Estimates, from a fitted model

Columns: ML-estimated electron affinity [eV]; ML-estimated Debye temperature [kelvin]
K2CaGeSe4 = 3.03 196
SrAg3GeBi3S9 = 3.88 208
Cs4Ge5TeS10 = 2.96 159
NaF0.96O0.04 = 0.14 491
GeH5CI3N2 = 3.87 156
Ag2H12C3S3N6Cl2 = 2.84 214
RbLi2Sb = 1.89 222
TeS2 = 4.24 177